1. orthorhombic SnCrF₇ (Imma): ML-r2SCAN compression modulus 33.8 GPa